{"formula": "Cu2S7", "sg": "Pbcn", "xc": "ML-HSE06 hybrid DFT", "mass density [g/cm^3]": 3.22}
{"formula": "SrCa2Sc6O12", "sg": "Pmn2_1", "xc": "ML-r2SCAN shifted to the HSE06 gap", "estimated onset–gap separation (E_onset − E_gap) [eV]": 0.516}
{"formula": "BaSr2Al2PtO8", "sg": "P-1", "xc": "ML-r2SCAN meta-GGA", "average speed of sound [km s⁻¹]": 3.46}
{"formula": "Rb(BCl4)Cl", "sg": "R3", "xc": "ML-r2SCAN meta-GGA", "elastic modulus c12 [GPa]": 5}
{"formula": "Li2UZrN4", "sg": "I-4m2", "xc": "ML-r2SCAN shifted to the HSE06 gap", "absorption threshold for vertical transitions at α = 10 μm⁻¹ [eV]": 2.85}
{"formula": "Y2HgS3", "sg": "P-3m1", "xc": "ML-r2SCAN meta-GGA", "elastic modulus c44 [GPa]": 6.0}
{"formula": "Ag2Ge4O9", "sg": "C2/m", "xc": "ML-r2SCAN meta-GGA", "electronic part of the polarisability (αel) [Å³ per formula unit]": 22.3}
{"formula": "Cs2Cd5TeS5", "sg": "P-4m2", "case": "at 300 K", "xc": "ML-r2SCAN meta-GGA", "cutoff frequency for 50% of the phonon heat transport [cm^-1]": 31.7}
{"formula": "Ru4CuAlC2", "sg": "P-6m2", "xc": "ML-r2SCAN meta-GGA", "electronic density of states at the Fermi level N(EF) [per eV per atom]": 0.569}
{"formula": "LaSb2O4Te", "sg": "P4/mnc", "xc": "ML-r2SCAN meta-GGA", "ε2^inter(1.5 eV)": 1.75}
{"formula": "ZrTi4Co", "sg": "C2/m", "xc": "ML-r2SCAN meta-GGA", "estimated energy gap including spin-orbit interaction [eV]": 0.00}
{"formula": "YAsO3", "sg": "R-3", "xc": "ML-r2SCAN+rVV10", "effective mass of holes in the c direction [m_0]": 4.2}
{"formula": "Hf3BiZn2", "sg": "P4/mmm", "xc": "ML-r2SCAN meta-GGA", "ħω_p (intraband, unscreened) [eV]": 3.83}
{"formula": "BaAl9ZrO15(BO3)", "sg": "P6_3/m", "case": "neutral aluminum vacancy defect (VAl), Al-rich", "xc": "ML-r2SCAN meta-GGA", "unrelaxed formation energy E_f [eV]": 14.8}
{"formula": "Pb3SeI3Cl", "sg": "P2_1/m", "xc": "ML-r2SCAN+rVV10", "first-order pressure coefficient of the electronic gap [meV/GPa]": -49}
{"formula": "Ba5V5Si4As6O40", "sg": "C2/c", "xc": "ML-r2SCAN+U", "logarithmic volume derivative of the magnetic moment": 0.13}